The numbers that follow are not calculations or measurements: all are machine-learned estimates of what the specified method would give. Some random noise has been added.

For one Zn atom in place of a host Ge atom at the Tl (hcp)/Ge(110) interface (remark: an idealized interface), ML-estimated r2SCAN gives the bulk-to-interface transfer energy (dopant energy at the best interface site minus that in the semiconductor) as -0.7 eV.
Turning to the interface between TiN(001) and TiO2(100) (rutile type) containing 9.9e14 atoms/cm² of Mn (remark: not checked against measurements), the ML-estimated r2SCAN relaxed work of separation (impurity left on the energetically preferred surface) amounts to 1.7 J m-2.
Applied to the Fe_i-Cu_i complex in quartz-type GeO2, ML-estimated HSE06 gives the Eb (> 0 is attractive) for neutral defects as 0.7 eV.
Modelling the Ni–F complex (Ni_i–F_i) in h-BN with ML-estimated HSE06, one finds that the complex binding energy for neutral defects (positive if bound) is about 4.2 eV.
